Estimates, from a fitted model

Each compound, then its ML-estimated thermal conductivity [W/(m K)]
Na2O4Sn3: 2.40
Se10Zn4Zr3: 1.28
Co2O4SSi: 3.20
NbCu3Se0.39S3.61: 2.97
B3Ba4GdO10: 1.52
MgGeP2: 21.5
Sc0.7Yb0.3BO3: 7.5
La4MoO8Te: 1.62
ordered Cs0.2Li1.8Te: 1.86
Ba0.3Ca0.7TiO3: 3.26
AsBaLi: 2.04
AuNiSi: 25.5
Zn0.95Be0.05Se: 7.4
Rh3Si2Te6: 3.91
Yb3Sm5O12: 3.25
Sb0.9894P0.0306S2: 1.58